| compound | space group | case | theory | remark | result |
|---|---|---|---|---|---|
| AgCsF6Sn | P2_13, #198 | - | ML-DFT (r2SCAN) | - | effective mass of holes 28.8 m_0 |
| Sc6MgRu5 | Immm | (015) surface | ML-BEEF-vdW, on RPBE's structures | - | energy of adsorption E_ad of hydrogen at the BEEF-vdW level -0.97 eV |
| β-Al0.75Ga1.25O3/β-AlGaO3 on β-Al2O3(−201) | - | - | an ML model of a dielectric-dependent hybrid + spin-orbit coupling | this method failed a lab check | hole barrier from the first layer into the second layer 0.08 eV |
| Be2CuO3 | Imm2, #44 | temperature: 300 | ML-DFT (r2SCAN) | - | directionally averaged lattice thermal conductivity κ_l at 300 K for a monoisotopic composition (Peierls–Boltzmann equation, r2SCAN) 36 W/(m K) |
| BaHfxTi1−xO3 (x = 0.25)/BaxSr1−xHfO3 (x = 0.5) heterojunction, strained to KNbO3 (001) | - | - | an ML model of a dielectric-dependent hybrid + spin-orbit coupling | this method failed a lab check | hole barrier from the first layer into the second layer 0.46 eV |
| PdP2O6 | Pmna | (111) surface, from the bulk band edges | ML-DFT (r2SCAN) | - | valence band maximum below the vacuum level 8.07 eV |
| amorphous Sb58As17Se25 | - | - | ML-r2SCAN+rVV10 | a learned potential made the glass | formation energy 0.01 eV atom⁻¹ |
| Cu3Fe2 | I4/mmm, #139 | - | ML-r2SCAN, quasi-harmonic to first order | - | r²SCAN orientation-averaged coefficient of linear thermal expansion at 300 K 14.2 ppm/K |